Machine-learning estimates, not calculations

compound; functional; remark; result
P6_3/mmc Os (0001)/Pmn2_1 AgCd2GaS4 (100) interface; estimated r2SCAN+rVV10; this method failed a lab check: work of separation; separation work 1.75 J m⁻²
P6_3/mmc Cd (10-10)/C2/m HgCdO2 (100) interface; estimated r2SCAN+rVV10; this method failed a lab check: work of separation; separation work 0.88 J m⁻²
P6/mmm ScB2 (10-11)/P6_3/mmc Mg (0001) interface; estimated r2SCAN+rVV10; -; separation work 1.95 J m⁻²
I4/mmm SnF4(001) on P4mm BaTiO3(100); estimated r2SCAN+rVV10; -; separation work 0.66 J m⁻²
P4/mmm TiAl (101)/Fm-3m Ir (100) interface; estimated r2SCAN+rVV10; -; separation work 6.01 J m⁻²
P4/nmm InBi (102)/P6_3/mmc Hf (0001) interface; estimated r2SCAN+rVV10; -; separation work 2.1 J m⁻²
F-43m BAs (110)/Fm-3m Rb2O (110) interface; estimated r2SCAN+rVV10; -; separation work 0.75 J m⁻²
Pm-3m Ni3Si(100) on P6/mmm YSi2(10-10); estimated r2SCAN+rVV10; -; separation work 4.16 J m⁻²
P-42_1c Pd4Se (110)/R-3m Bi4Se3 (0001) interface; estimated r2SCAN+rVV10; -; separation work 2 J m⁻²
I41md NbP(101) on Fm-3m Fe3Si(110); estimated r2SCAN+rVV10; -; separation work 3.46 J m⁻²
Pm-3m TiRu(110) on P63/mmc Co(10-11); estimated r2SCAN+rVV10; -; separation work 4.58 J m⁻²
Cmcm TiSi2 (021)/P2/c YTaO4 (010) interface; estimated r2SCAN+rVV10; this method failed a lab check: work of separation; separation work 0.58 J m⁻²
P4_132 Ta3Al2C (110)/Pm-3m ScAl3 (110) interface; estimated r2SCAN+rVV10; -; separation work 3.53 J m⁻²
Fm-3m Cu (100)/F-43m GaSb (110) interface; estimated r2SCAN+rVV10; this method failed a lab check: work of separation; separation work 1.64 J m⁻²
R-3m Sr3V2O8 (0001)/Fm-3m SrTe (100) interface; estimated r2SCAN+rVV10; -; separation work 0.67 J m⁻²
Fm-3m TiC (100)/P6_3/mmc MnSb (10-11) interface; estimated r2SCAN+rVV10; -; separation work 2.24 J m⁻²
R-3m Bi4Se3 (0001)/R-3m LaCuO2 (11-20) interface; estimated r2SCAN+rVV10; this method failed a lab check: work of separation; separation work 0.47 J m⁻²
I4/mmm Ba2ZnN2 (101)/R-3m RbLuS2 (0001) interface; estimated r2SCAN+rVV10; -; separation work 0.9 J m⁻²
Ba (110) deposited on SiO2 (100) (rutile type); estimated r2SCAN+rVV10; this method failed a lab check: a work of adhesion's change between two substrates; ideal work of separation (W_sep) 0.99 J m⁻²
Sc(0001) on NaCl(001) (rock salt structure); estimated r2SCAN+rVV10; this method failed a lab check: a work of adhesion's change between two substrates; ideal work of separation (W_sep) 0.52 J m⁻²
P-3m1 PtTe2 (0001)/I4/mmm KAgO (110) interface; estimated r2SCAN+rVV10; this method failed a lab check: work of separation; separation work 0.36 J m⁻²
P6_3/mcm Hf5Si3 (10-10)/P6_3/mmc Be (0001) interface; estimated r2SCAN+rVV10; -; separation work 3.51 J m⁻²
Pmmn Cu3Al (001)/Pm-3m ScPt (110) interface; estimated r2SCAN+rVV10; -; separation work 2.66 J m⁻²
La (111) deposited on Ta-terminated TaN (0001) (tungsten carbide type); estimated r2SCAN+rVV10; this method has passed no lab check, and failed one on pairs that react; ideal work of separation (W_sep) 3.14 J m⁻²